A fitted model's guesses for known or invented materials (not first-principles results):

We ran ML-r2SCAN + spin-orbit coupling on CaSb2O4 [P4_2/mbc] and found that its r2SCAN Eg w/ SOC is 2.98 eV.

When Ge3SN3O2 [P2_1/c] is calculated with ML-r2SCAN + spin-orbit coupling, the r2SCAN Eg w/ SOC is 2.54 eV.

We ran ML-r2SCAN + spin-orbit coupling on the calcium gallium nitride Ca3GaN3 [P6_3/m] and found that its r2SCAN Eg w/ SOC is 1.30 eV.

We ran ML-r2SCAN + spin-orbit coupling on ErBiH6N2Cl8 [P-1] (remark: 4f levels left out) and found that its r2SCAN Eg w/ SOC is 3.38 eV.

We ran ML-r2SCAN + spin-orbit coupling on C4H4MnRu2O4Re [P2_1/c] and found that its r2SCAN Eg w/ SOC is 1.13 eV.

When YZrSbO6 [P-31c] is calculated with ML-r2SCAN + spin-orbit coupling, the r2SCAN Eg w/ SOC is 4.30 eV.

When C15H8N2OP [P2_1] is calculated with ML-r2SCAN + spin-orbit coupling, the r2SCAN Eg w/ SOC is 1.53 eV.

When KAl(SO4)2 [I-4] is calculated with ML-r2SCAN + spin-orbit coupling, the r2SCAN Eg w/ SOC is 6.57 eV.

When CsHAg3O2 [P21/c] is calculated with ML-r2SCAN + spin-orbit coupling, the r2SCAN Eg w/ SOC is 0.83 eV.

We ran ML-r2SCAN + spin-orbit coupling on the thallium cobalt iodide Tl7CoI12 [R-3] and found that its r2SCAN Eg w/ SOC is 1.15 eV.

We ran ML-r2SCAN + spin-orbit coupling on Sn3AlS4Cl [Pnma] and found that its r2SCAN Eg w/ SOC is 1.80 eV.

We ran ML-r2SCAN + spin-orbit coupling on the potassium lanthanum bismuth oxide K4La3BiO8 [R-3m] and found that its r2SCAN Eg w/ SOC is 3.12 eV.